ML-r2SCAN+rVV10 predicts that amorphous Hf50Zr27Ta16Al7 oxide (remark: a learned potential made the glass) has a ΔEf of -3.56 eV/atom.